However they are worded, all statements below give machine-learned estimates of the named method's results, not calculations or measurements. Some random noise has been added.

ML-predicted r2SCAN predicts the minimum segregation energy (interface minus semiconductor interior, at the most favourable site) for an interstitial vanadium atom in the interfacial region of amorphous Tm0.7Al0.3O0.91N0.39/SiGe3(001) (remark: an idealized interface; a learned potential made the glass) to be -5.81 eV.
Checked the ML-predicted r2SCAN bulk-to-interface transfer energy (dopant energy at the best interface site minus that in the semiconductor) for interstitial Fe in the interfacial region of amorphous Al2Mg2O5/Si(001) (remark: an idealized interface; a learned potential made the glass) and got -0.1 eV.
The ML-predicted r2SCAN functional places the bulk-to-interface segregation energy for Hf3Si2 (U3Si2 type) on Ge(111) with an interstitial Na atom at the interface (remark: an idealized interface) at -1.53 eV.
Density functional theory with ML-predicted r2SCAN puts the best-site segregation energy (interface minus semiconductor interior) for interstitial Ti at the interface of SiGe(001) with an overlayer of HfSi (remark: an idealized interface) at about -2.06 eV.
With exchange and correlation described by ML-predicted r2SCAN, the interfacial segregation energy (energy at the preferred interface site, taking the semiconductor interior as zero) for the SrSi/SiGe(110) interface with one W atom in an interstitial position (remark: an idealized interface) is -1.4 eV.
For an interstitial Zn atom at the interface that Ge(001) forms with La (remark: an idealized interface), we find the ML-predicted r2SCAN dopant segregation energy (best interface site relative to the semiconductor interior, negative if the interface is preferred) to be -3.08 eV.
The ML-predicted r2SCAN segregation energy (energy change on moving the dopant from inside the semiconductor to its most stable interface site) for substitutional Ge on the Si site at the junction of NiB (relaxed from COD 9008947) and Si(110) (remark: an idealized interface) is 0.17 eV.
The bulk-to-interface transfer energy (dopant energy at the best interface site minus that in the semiconductor) for Mn at an interstitial site at the interface between Yb and Si(001) (remark: an idealized interface), according to ML-predicted r2SCAN, is -1.6 eV.
The value we adopt for the ML-predicted r2SCAN segregation energy per atom (most stable interface position minus a position inside the semiconductor) of Zn occupying one Si site at the interface that Si(001) forms with alpha-FeSi2 (remark: an idealized interface) is -2.0 eV.
Method: ML-predicted r2SCAN; property: segregation energy (dopant energy at the best interface site minus that inside the semiconductor); structure: interstitial Cu at the Si(001) face beneath a layer of PdGe (MnP type) (remark: an idealized interface); value: about -1.96 eV.
Within the ML-predicted r2SCAN approximation, the interface segregation energy (lowest-energy interface site minus semiconductor bulk site) for an interface between Be and Ge(111) containing interstitial Pt (remark: an idealized interface) takes the value -0.59 eV.
Estimated bulk-to-interface transfer energy (dopant energy at the best interface site minus that in the semiconductor) for a single Zn interstitial at the plane of contact between Hf2Pd and Si(001) (remark: an idealized interface) (ML-predicted r2SCAN): about -1.9 eV.
For an extra Na atom between lattice sites at the junction of PdGe and Ge(111) (remark: an idealized interface), the interface segregation energy (lowest-energy interface site minus semiconductor bulk site) at the ML-predicted r2SCAN level of theory is about -1.7 eV.
ML-predicted r2SCAN predicts the dopant segregation energy (positive if the dopant prefers the semiconductor interior to every interface site) for a single Bi atom replacing Si at the interface between Rh and SiGe(001) (remark: an idealized interface) to be -1.4 eV.
If ML-predicted r2SCAN is used for the C interstitial in the interfacial region of ZrGe2/SiGe(001) (remark: an idealized interface), the resulting minimum segregation energy (interface minus semiconductor interior, at the most favourable site) is about -2.3 eV.
Property: best-site segregation energy; system: Fe at an interstitial site placed at the HfGe2-on-Si(001) interface (remark: an idealized interface); ML-predicted r2SCAN value: -2.50 eV.
Applied to MgIn on Si(001) with one Ge atom in place of a host Si atom at the interface (remark: an idealized interface), ML-predicted r2SCAN gives the segregation energy (dopant energy at the best interface site minus that inside the semiconductor) as about -0.32 eV.
